Note: every value here is a machine-learned estimate of the named method's result; none was calculated or measured. Some random noise has been added.

System: Pt(111) in contact with corundum-type Al2O3(11-20) across an interface containing Mg impurities at 9.8e14 cm⁻² (remark: not checked against measurements); functional: surrogate r2SCAN; relaxed work of separation: about 0.9 J/m².
Estimated relaxed adhesion energy (work per area to split the interface, minimized over which surface keeps the impurity) for Ag(001) on Si-ended V3Si(111) (A15 structure) with 1.1e15 B atoms per square centimetre trapped beneath the film (remark: not checked against measurements) (surrogate r2SCAN): about 1.7 J/m².
Evaluating the work of separation after relaxation for an interface holding Cl at an areal density of 4.4 nm^-2 between Cu(111) and aluminium diboride-type MgB2(10-11) (remark: not checked against measurements) with surrogate r2SCAN gives 0.02 J/m².
Estimated work of separation (relaxed, with the impurity staying on whichever surface gives the lower energy) for the interface between Ti(0001) and AlF3(10-10) (rhombohedral trifluoride structure) containing Cl at a coverage of 1 ML (remark: this method failed a lab check: a work of adhesion's change between two substrates) (surrogate r2SCAN+rVV10): 0.2 J/m².
With exchange and correlation described by surrogate r2SCAN+rVV10, the work of adhesion (energy per area to part the interface into relaxed surfaces, leaving the impurity where the energy is lower) for the W(110)/Si-ended 312 MAX-type Ti3SiC2(0001) boundary decorated with an amount of H equivalent to 0.83 ML (remark: this method has passed no lab check, and failed one on pairs that react) is about 2.1 J/m2.
The surrogate r2SCAN number for the relaxed adhesion energy (work per area to split the interface, minimized over which surface keeps the impurity) of Ag(111) bonded to Ca-ended orthorhombic perovskite-type CaTiO3(010) with H at 1/3 monolayer coverage in between (remark: not checked against measurements) is 0.5 J/m2.
This section concerns the Cu(111)/WO3(010) (monoclinic tungsten trioxide structure) interface with a sheet density of 6.3e14 Si atoms per cm² (remark: this method failed a lab check: a work of adhesion's change between two substrates), whose relaxed work of separation (cost per unit area of detaching the film, with the impurity on the more favourable face) in surrogate r2SCAN+rVV10 is 1.0 J/m2.
The short answer is that the surrogate r2SCAN+rVV10 relaxed separation energy per unit area for the interface between Bi(0001) and V-ended V2AlC(0001) (211 MAX structure) containing 1.2e15 Mn atoms per square centimetre (remark: this method has passed no lab check, and failed one on pairs that react) is 2.6 J/m2.
The surrogate r2SCAN+rVV10 value of the work of adhesion (energy per area to part the interface into relaxed surfaces, leaving the impurity where the energy is lower) for the TiAl(101)/fluorite-type CaF2(111) interface after the addition of Cl at a dose of 8.9e14 cm^-2 (remark: this method failed a lab check: a work of adhesion's change between two substrates) is 0.4 J/m2.
Modelling an interface holding Ti at a dose of 1.2e15 cm^-2 between Bi(0001) and ThO2(111) (fluorite structure) (remark: this method failed a lab check: a work of adhesion's change between two substrates) with surrogate r2SCAN+rVV10, one finds that the work of separation (relaxed, with the impurity staying on whichever surface gives the lower energy) is 0.88 J/m2.
